Estimates from a network trained on simulations for real and hypothetical materials:

Calculations on O vacancy (v_O) diffusion in LaRh₂O₆ (#162) (ion charge: -2, path: the easiest) with ML-r2SCAN on a learned potential's paths yield a migration energy ΔE_m of 1.05 eV.
With ML-r2SCAN+rVV10, we obtain for As₁₂Ge₁₂Se₃₆Te₄₀ glass (remark: a learned potential made the glass) a density of 4.92 g/cm³.